Approximate values from a learned model for possibly hypothetical materials (not first-principles results):

We ran ML-DFT-r2SCAN on tetragonal Ir2YGeO (space group I4mm) and found that its interband imaginary permittivity ε″ at 5 eV is 7.4.
When Pr5Sn4 (space group Pnma) is calculated with ML-DFT-r2SCAN, the interband imaginary permittivity ε″ at 5 eV is 9.
When monoclinic Ni2Y3La (space group C2/m) is calculated with ML-DFT-r2SCAN, the interband imaginary permittivity ε″ at 5 eV is 5.1.
We ran ML-DFT-r2SCAN on orthorhombic Pd4LaCa (space group Imm2) and found that its interband imaginary permittivity ε″ at 5 eV is 6.8.
When tetragonal Rh16Pd8Al6Sc3 (space group P4/mmm) is calculated with ML-DFT-r2SCAN, the interband imaginary permittivity ε″ at 5 eV is 7.0.
We ran ML-DFT-r2SCAN on cubic InNiLa2 (space group Fm-3m) and found that its interband imaginary permittivity ε″ at 5 eV is 6.6.
When Se2Co3Cd (space group Pm) is calculated with ML-DFT-r2SCAN, the interband imaginary permittivity ε″ at 5 eV is 7.1.
When Mg2Ni2Sn (space group Immm) is calculated with ML-DFT-r2SCAN, the interband imaginary permittivity ε″ at 5 eV is 6.2.